Surrogate-model predictions

compound  symmetry  case  functional  remark  result
ferroelectric orthorhombic HfO2  -  oxygen vacancy defect complexed with a vanadium interstitial defect  surrogate hybrid DFT (HSE06)  shallow levels aren't counted  E_CBM - E(-2/-1) 0.83 eV
wurtzite ZnO  P63mc  Zr_Zn substitutional defect in the first coordination shell of the K_i defect  ML-estimated HSE06  shallow levels aren't counted  +3/+2 thermodynamic level below the CBM 0.05 eV
rutile SnO2  P42/mnm  Re substituting for Sn and one Sb atom in place of a host Sn atom side by side  surrogate HSE06  shallow levels aren't counted  +3/+2 transition level relative to the CBM (downward) 0.91 eV
hafnon, HfSiO4  -  Ti occupying one Si site with Ag on the Hf sublattice as its nearest neighbour  ML-estimated HSE06  shallow levels aren't counted  transition level below conduction band (-2/-3) 5.06 eV
α-quartz SiO2  P3221  nearest-neighbor pair of Nb on the Si site and Na replacing a Si atom  ML-predicted HSE06  shallow levels aren't counted  0/-1 thermodynamic level below the CBM 4.84 eV
beta-Ga2O3  C2/m  Mo on Ga's site next to interstitial Na  ML-predicted HSE06  shallow levels aren't counted  +2/+1 transition level relative to the CBM (downward) 1.46 eV
hexagonal La2O3  -  Al-on-La substitution paired with an interstitial Li atom at nearest-neighbour distance  ML-predicted HSE06  shallow levels aren't counted  +1/0 transition level relative to the CBM (downward) 0.56 eV
wurtzite AlN  -  1NN complex of one As atom in place of a host Al atom with B on the Al sublattice  surrogate HSE06  shallow levels aren't counted  charge transition level (+2/0) below the conduction band minimum 2.57 eV
wurtzite GaN  -  Zr occupying one Ga site in the first coordination shell of an extra H atom between lattice sites  ML-HSE06  shallow levels aren't counted  depth of the +2/0 level below the CBM 1.1 eV
α-Al2O3  -  first-neighbour pair formed by an extra Cu atom between lattice sites and interstitial Cu  ML-HSE06  shallow levels aren't counted  +3/+2 transition level relative to the CBM (downward) 5.7 eV
zinc-blende GaP  -  Sn_Ga-C_i pair  surrogate HSE06  shallow levels aren't counted  +1/0 thermodynamic level below the CBM 1.2 eV
MgO  Fm-3m  interstitial Mn next to interstitial vanadium (V, which isn't a vacancy)  ML-predicted HSE06  shallow levels aren't counted  transition level below conduction band (+1/0) 1.13 eV